Machine-learning estimates, not calculations

At the ML-estimated HSE06 level, a pair made of As on the Ga site and the O self-interstitial in monoclinic gallium oxide shows a binding energy (positive if they attract) (between neutral defects) of 1.72 eV.
According to ML-estimated HSE06, a pair made of Be on the Al site and Si on the Al site in alpha-alumina (R-3c) (remark: shallow levels aren't counted) has a transition level above valence band (+1/0) of 0.78 eV.
According to ML-predicted HSE06, Cd on Hf's site next to interstitial O in monoclinic HfO2 (P21/c) (remark: shallow levels aren't counted) has a transition level above valence band (+1/0) of 0.7 eV.
At the ML-predicted HSE06 level, Ba on Si's site next to Cu on C's site in 4H-SiC (P63mc) (remark: shallow levels aren't counted) shows a transition level above valence band (-1/-2) of 2.31 eV.
According to estimated r²SCAN, B diffusing interstitially in gallium nitride (GaN) (1- charge state) has a migration barrier of 1.63 eV.
At the ML-predicted HSE06 level, a pair made of Ca on the Si site and a N interstitial in α-quartz silica (P3$_2$21) (remark: shallow levels aren't counted) shows a transition level above valence band (-2/-3) of 5.88 eV.
At the surrogate HSE06 level, a pair made of C on the N site and P on the Al site in aluminum nitride (AlN) shows a binding energy (positive if they attract) (C_N(-1) + P_Al(0) → C_N–P_Al(-1)) of 1.04 eV.
According to surrogate HSE06, a pair made of Li on the La site and the O self-interstitial in hexagonal lanthanum oxide (remark: shallow levels aren't counted) has a transition level above valence band (+2/0) of 0.91 eV.
At the ML-estimated HSE06 level, Mo diffusing interstitially in tetragonal zirconia (P4$_2$/nmc) (4+ charge state) shows a migration barrier of 2.52 eV.
At the estimated HSE06 level, a pair made of substitutional In and substitutional Zn in diamond (carbon) shows a binding energy (positive if they attract) (between neutral defects) of 5.11 eV.